formula  space group  case  functional  remark  result
Ga₇FeO₁₂  P1̄, no. 2  -  ML-r²SCAN+rVV10, averaged at 300 K  -  average effective mass of holes 9 m₀
interface of MgSnO₃ with NaSbO₃, strained to BaTiO₃ (001)  -  -  an ML model of a dielectric-dependent hybrid + spin-orbit coupling  this method failed a lab check  band offset VBM(MgSnO₃) − VBM(NaSbO₃) -0.1 eV
(110)-oriented cubic rubidium niobate surface  -  -  ML-r²SCAN+rVV10  -  valence band maximum below the vacuum level 6.5 eV
LiLaBe₂H₈  P3̄m1, no. 164  -  ML-r2SCAN  -  effective hole mass 1.0 m₀
Ca₆N₃I₂Cl  P3̄m1, no. 164  -  ML-r2SCAN  -  predicted energy band gap 2.6 eV
cubic Ca(110)/CdSb-type ZnAs(010) interface  -  -  ML-r²SCAN+rVV10 with HSE06 band edges  this method failed a lab check  n-type Schottky barrier 0.5 eV
non-crystalline TiO₂–Nb₂O₅ (76.5 mol% TiO₂, 23.5 mol% Nb₂O₅)  -  -  ML-r²SCAN with HSE06's shift  a learned potential made the glass; this method failed a lab check  predicted Tauc gap energy ET 4.1 eV
interface of In₀.₀₆₂₅Al₀.₁₈₇₅Ga₀.₇₅As with Hg₀.₃₁₂₅Zn₀.₆₈₇₅S₀.₅Se₀.₅, strained to GaAs (001)  -  -  ML-HSE06 + spin-orbit coupling  this method failed a lab check  band offset CBM(Hg₀.₃₁₂₅Zn₀.₆₈₇₅S₀.₅Se₀.₅) − CBM(In₀.₀₆₂₅Al₀.₁₈₇₅Ga₀.₇₅As) -0.6 eV
NaZn2O(BO3)  C2/m  (20-1) surface  ML-r2SCAN  -  surface energy 0.6 J/m2
Ba₂BiNbO₆  R3̄, no. 148  T = 300 K  ML-r2SCAN  -  κL (isotopically pure) 1.3 W/m·K
ordered MgSiSb₀.₅P₁.₅  R3, no. 146  -  ML-r2SCAN  -  high-frequency dielectric constant 9
Rb₂SnTe₃  C2/m, no. 12  -  ML-r2SCAN  -  effective hole mass 1.5 m₀
Y3Ge5 on Cd2SeTe(001)  -  -  ML-r²SCAN with HSE06 band edges  this method failed a lab check  n-type Schottky barrier -0.3 eV
non-crystalline TiO₂-SiO₂ (molar ratio 85:15)  -  -  ML-r²SCAN+rVV10  a learned potential made the glass  Young's modulus (Y) 110 GPa
WCo₆Pt  Amm2, no. 38  -  ML-r2SCAN  -  plasma energy 3.4 eV
Mg₃NiCu₂  Cmmm, no. 65  -  ML-r2SCAN  -  plasma energy 7.0 eV
NdPS  Pnma, no. 62  F on the S site  ML-HSE06  further charges may be stable; 4f levels left out  (1+/0) donor level above the valence band 0.7 eV
MgInSnBr₆  P3̄1c, no. 163  -  ML-HSE06  -  high-frequency dielectric constant 4.4
Zr2Ni3Zn  P63/mmc  (11-23) surface  ML-RPBE  -  adsorption energy of atomic carbon at the GGA-RPBE level 1.5 eV
Mn₇FeCo₁₆Si₈  Fm3̄m, no. 225  -  ML-r2SCAN  -  elastic shear modulus 131 GPa
amorphous Zn50W25Si25 oxide  -  -  ML-r²SCAN+rVV10  a learned potential made the glass  energy of formation ΔEf -2.2 eV atom⁻¹
C7H7Ag2BrO8S  P-1  -  ML-r²SCAN+rVV10  -  elastic shear modulus 9 GPa
VTa6W5  Amm2  (120) surface  ML-r2SCAN  -  workfunction 4.7 eV
TiC contact on ZnTe(110)  -  -  ML-r2SCAN  -  specific interface energy γi 0.8 J/m2
(101̄1)-oriented BaRu₂O₆ surface  P3̄1m, no. 162  from the bulk band edges  ML-HSE06  -  valence band maximum below the vacuum level 6.7 eV
VTe₃O₉  Cc, no. 9  -  ML-r²SCAN+U  -  effective hole mass 13 m₀
BeMgGe₂As₄  I4̄, no. 82  -  ML-HSE06  -  high-frequency dielectric constant 10
Hf₆Ni₂N  P2₁/c, no. 14  -  ML-r2SCAN  -  predicted energy band gap 0.0 eV
V6Si5Cu  Immm  -  ML-r2SCAN  -  elastic shear modulus 112 GPa
Be₃SiAs₂Te₂  I4̄2d, no. 122  -  ML-r²SCAN+rVV10  -  formation enthalpy -0.3 eV atom⁻¹
Zr3TiCu2  P4/mmm  -  ML-r²SCAN, quasi-harmonic to first order  -  αV/3 at 300 K (r2SCAN) 9 ppm/°C
fluorine in nickel at 400 K  -  -  ML-r2SCAN  -  free energy of solute segregation to grain boundaries -1.5 eV